ML estimates (not first-principles results)

Ba$_3$Pd$_2$O$_7$ in I4/mmm, neutral palladium vacancy defect ($\mathrm{v_{Pd}}$), Pd-rich
functional: ML-DFT (r2SCAN)
Δμ$_{tot}$: 0.34 μB

Nb$_8$Ge in I4/mmm, neutral niobium vacancy defect ($\mathrm{v_{Nb}}$), Nb-rich
functional: ML-DFT (r2SCAN)
Δμ$_{tot}$: 0.00 μB

BaNiTe$_2$ in P4/nmm, neutral nickel vacancy defect ($\mathrm{v_{Ni}}$), Ni-rich
functional: ML-DFT (r2SCAN)
Δμ$_{tot}$: 0.71 μB

Sc$_2$Mg$_2$Pd$_2$AuZn in P$\bar{4}$m2, neutral gold vacancy defect ($\mathrm{v_{Au}}$), Au-rich
functional: ML-DFT (r2SCAN)
Δμ$_{tot}$: 0.00 μB